Estimates, from a fitted model

# ML-estimated mean atomic volume [Å³]; ML-estimated melting temperature T_m [K]; ML-estimated modulus of compression [GPa]; ML-estimated highest phonon frequency [cm-1]
AgInGeS4 is 23, 1072, 36.7, 398
FeH4C6B2N2 is 11.7, 752, 25.6, 3302
C6F3H5O3W is 11.3, 465, 12.2, 3297
K0.39Na0.61MgF3 is 12.0, 1260, 71, 559
Co2Rb3Te4 is 35, 948, 17.6, 240
WH8Ti6O3 is 8.4, 1524, 157, 1309
In9Cd8Lu26 (P4/mbm) is 26, 1400, 63, 172
In3B36Si9N is 10.3, 1784, 153, 1139
YbCuW2S8 is 21, 1265, 53, 463
K2H5C6Se5SCl (P21/c) is 18.2, 524, 11.5, 2886
BeNaNO4 is 11.3, 777, 34.2, 1446
NaRb2SF6 is 16.4, 728, 28.0, 699
RbY(HfS3)2 (Pnma) is 27, 1694, 34.4, 390
TlH12C4O2S1.96Mo0.04I3 is 15.6, 478, 10.1, 3039
Sn2Te4Cl2O11 is 16.5, 987, 32.7, 754